amorphous Ag0.43In0.14Ge0.24Sb0.19
functional: ML-r2SCAN meta-GGA
remark: a learned potential made the glass
static dielectric constant ε_0: 27.6

amorphous Si0.54C0.3O0.16 (density 2.719 g/cm³)
functional: ML-r2SCAN meta-GGA
remark: a learned potential made the glass
static dielectric constant ε_0: 12.5

amorphous Hf0.38Zn0.26Ge0.22Sn0.14O1.74
functional: ML-r2SCAN meta-GGA
remark: a learned potential made the glass
static dielectric constant ε_0: 14.6

amorphous Ag52Zr44B4 oxynitride with 35% N
functional: ML-r2SCAN meta-GGA
remark: a learned potential made the glass
static dielectric constant ε_0: 23.5

amorphous HfMgZrSiOxNy (Hf:Mg:Zr:Si = 61:23:12:4, O:N = 78:22)
functional: ML-r2SCAN meta-GGA
remark: a learned potential made the glass
static dielectric constant ε_0: 19.8

amorphous Sc35Zn26W25Ga14 oxide
functional: ML-r2SCAN meta-GGA
remark: a learned potential made the glass
static dielectric constant ε_0: 15.1

amorphous Mg0.68Y0.32O1.16
functional: ML-r2SCAN meta-GGA
remark: a learned potential made the glass
static dielectric constant ε_0: 13.6

amorphous SiLaOxNy (Si:La = 91:9, O:N = 44:56)
functional: ML-r2SCAN meta-GGA
remark: a learned potential made the glass
static dielectric constant ε_0: 8.5

amorphous Cu35Zn29Sn19Ge17 oxide
functional: ML-r2SCAN meta-GGA
remark: a learned potential made the glass
static dielectric constant ε_0: 12.8

amorphous Al0.5Mg0.25Zr0.25O1.5
functional: ML-r2SCAN meta-GGA
remark: a learned potential made the glass
static dielectric constant ε_0: 12.6

amorphous TiSiAlOxNy (Ti:Si:Al = 44:31:25, O:N = 95:5)
functional: ML-r2SCAN meta-GGA
remark: a learned potential made the glass
static dielectric constant ε_0: 11.6

amorphous Al49Si22W22Sn7 oxide
functional: ML-r2SCAN meta-GGA
remark: a learned potential made the glass
static dielectric constant ε_0: 7.34

amorphous In43Hf32Mg25 oxide
functional: ML-r2SCAN meta-GGA
remark: a learned potential made the glass
static dielectric constant ε_0: 16.2

amorphous Sn0.6Hf0.4O2
functional: ML-r2SCAN meta-GGA
remark: a learned potential made the glass
static dielectric constant ε_0: 16.0

amorphous Ti61Hf27In12 oxide
functional: ML-r2SCAN meta-GGA
remark: a learned potential made the glass
static dielectric constant ε_0: 24.9

amorphous In36Mg26Sn20Zn18 oxide
functional: ML-r2SCAN meta-GGA
remark: a learned potential made the glass
static dielectric constant ε_0: 14.2

amorphous Ba0.69Sr0.2Ti0.11O1.11
functional: ML-r2SCAN meta-GGA
remark: a learned potential made the glass
static dielectric constant ε_0: 16.8

amorphous Si0.65Zr0.25Mg0.1O1.9
functional: ML-r2SCAN meta-GGA
remark: a learned potential made the glass
static dielectric constant ε_0: 7.23

amorphous SiYOxNy (Si:Y = 57:43, O:N = 69:31)
functional: ML-r2SCAN meta-GGA
remark: a learned potential made the glass
static dielectric constant ε_0: 12.0

amorphous P0.82Si0.18O2.41
functional: ML-r2SCAN meta-GGA
remark: a learned potential made the glass
static dielectric constant ε_0: 4.88

amorphous La67P33 oxynitride with 64% N
functional: ML-r2SCAN meta-GGA
remark: a learned potential made the glass
static dielectric constant ε_0: 23.7

amorphous Ag0.3N0.35H0.35 (density 2.104 g/cm³)
functional: ML-r2SCAN meta-GGA
remark: a learned potential made the glass
static dielectric constant ε_0: 13.0

amorphous BSiOxNy (B:Si = 73:27, O:N = 57:43)
functional: ML-r2SCAN meta-GGA
remark: a learned potential made the glass
static dielectric constant ε_0: 4.50

amorphous Hf0.54Si0.26Y0.11Zr0.09O1.945
functional: ML-r2SCAN meta-GGA
remark: a learned potential made the glass
static dielectric constant ε_0: 14.4